{"compound": "BaCuCrS3", "space_group": "P21/m", "method": "ML-DFT (r2SCAN)", "bulk modulus B [GPa]": 64}